{"formula": "rhombohedral Rb2PbTe3O12", "sg": "R-3m, #166", "case": "(01-15) surface, from the bulk band edges", "xc": "ML-r²SCAN", "electron affinity [eV]": 5.8}
{"formula": "SnIrCuGe2", "sg": "I-4m2", "xc": "ML-r²SCAN", "interband ε2 (0.5 eV)": 67}
{"formula": "hexagonal Y3CuSnSe7", "sg": "P6_3, #173", "case": "Va_Se center", "xc": "ML-r2SCAN+rVV10, against HSE06's band edges", "defect's deepest level, from the nearer band edge [eV]": 0.6}
{"formula": "tetragonal Mg2CrTi3S8", "sg": "I4/mmm, #139", "xc": "ML-r2SCAN+rVV10", "interband ε2 (1.5 eV)": 2.3}
{"formula": "monoclinic La6S2P3Se", "sg": "C2/m, #12", "xc": "ML-r2SCAN+rVV10", "bulk over shear modulus": 1.7}
{"formula": "monoclinic GeTiO4", "sg": "P2_1/m, #11", "xc": "ML-HSE", "reflectance below the gap": 0.13}
{"formula": "orthorhombic PtSiP", "sg": "Pbca, #61", "xc": "ML-r²SCAN", "estimated gap slope with log volume [eV]": -2.6}
{"formula": "trigonal KNbTeO6", "sg": "P-31c, #163", "xc": "ML-r2SCAN shifted to the HSE06 gap", "estimated onset above band gap [eV]": 0.58}